{"compound": "Ti (10-10) (P6_3/mmc)/CdS (110) (F-43m) interface", "method": "ML-r²SCAN+rVV10 with HSE06 band edges", "remark": "this method failed a lab check", "electron barrier [eV]": -0.02}
{"compound": "NiSi2 (110) (Fm-3m)/Ba4Ta2O9 (0001) (P6_3/m) interface", "method": "ML-r²SCAN+rVV10 with HSE06 band edges", "remark": "this method failed a lab check", "electron barrier [eV]": 4.75}
{"compound": "Ti3Al (10-10) (P6_3/mmc)/Hf2Sb2Te (10-10) (P6_3/mmc) interface, fit 2", "method": "ML-r²SCAN+rVV10 with HSE06 band edges", "remark": "this method failed a lab check", "electron barrier [eV]": 0.38}
{"compound": "Sb (0001) (R-3m)/Ca2SnO4 (010) (Pbam) interface", "method": "ML-r²SCAN+rVV10 with HSE06 band edges", "remark": "this method failed a lab check", "electron barrier [eV]": 1.10}